Q: What does ML-DFT-r2SCAN give for the (0 0 1) facet of SrGeS₃ in No. 62?
A: The E_SS − E_V (filled surface states) is 0.30 eV.